# Predictions of a model fitted to DFT (not simulated directly)

| crystal | space group | system | method | remark | result |
|---|---|---|---|---|---|
| calcium orthostannate (Ca2SnO4) | P42/ncm, No. 138 | Li_i | an ML model of the study of a defect (r2SCAN, against HSE06's band edges, with one trapped carrier's self-interaction removed) | further charges may be stable | defect formation energy for a midgap Fermi level, minimized over the allowed atomic chemical potentials 0.14 eV |
| amorphous As0.36Sb0.1S0.54 | - | - | an ML model of a learned potential | - | density 3.36 g cm⁻³ |
| Si(100) (Fd-3m)/AlInN2(100) (Pmc21) [wurtzite (11-20)] heterojunction | - | - | ML-r2SCAN+rVV10 with HSE06 band edges | - | ΔEv (Si relative to AlInN2) 1.64 eV |
| C16H13Ga2P | P-1, No. 2 | - | ML-r2SCAN+rVV10 | - | effective mass of electrons 4.6 m_0 |
| silver aluminum selenide (AgAlSe2) | I-42d, No. 122 | Sr_Ag | ML-DFT-HSE06 | further charges may be stable | trap level Et − Ev (0/+1) 2.32 eV |
| SrNiPdZn | R3m | - | ML-DFT-r2SCAN | - | plasma frequency 4.85 eV |
| BeO(11-20) (P63mc)/Nb2O5(100) (C2/c) heterojunction | - | - | ML-r2SCAN+rVV10 with HSE06 band edges | - | ΔEv (BeO relative to Nb2O5) -0.12 eV |
| In0.125Ga0.875As/In0.625Ga0.375P on GaAs(110) | - | - | ML-HSE06 with spin–orbit coupling | this method failed a lab check | ΔEv (In0.125Ga0.875As relative to In0.625Ga0.375P) 0.46 eV |
| C20H30Se | C2, No. 5 | - | ML-r2SCAN+rVV10 | - | effective mass of electrons 4.1 m_0 |
| Pb4TiO6 | Cc, No. 9 | Al_Ti | an ML model of the study of a defect (r2SCAN, against HSE06's band edges) | further charges may be stable | defect formation energy for a midgap Fermi level, minimized over the allowed atomic chemical potentials 0.05 eV |
| film of Al(110) (Fm-3m) on BaB2O4(11-20) (R3c) | - | - | ML-r2SCAN+rVV10 with HSE06 band edges | this method failed a lab check | n-type barrier height 1.49 eV |
| amorphous As35Sn21Se44 | - | - | ML-r2SCAN with HSE06's shift | a learned potential made the glass; this method failed a lab check | estimated Tauc gap 0.89 eV |
| LuBiO3 | C2/c, No. 15 | C_Bi, defect formation energy minimized over growth conditions | ML-r2SCAN with HSE06 band edges | further charges may be stable | defect formation energy at mid-gap 2.76 eV |
| Ba8Mn8O21 | Pm, No. 6 | - | ML-DFT-HSE06 | - | estimated Eg 2.88 eV |
| Pnma LaInO3(100) on Pmc21 ScAlN2(100) [wurtzite (11-20)], fit 2 | - | - | ML-r2SCAN+rVV10 | this method failed a lab check | W_sep 2.40 J/m^2 |
| InAl3S6 | P31, No. 144 | As_S | ML-DFT-HSE06 | further charges may be stable | trap level Et − Ev (0/+1) 0.93 eV |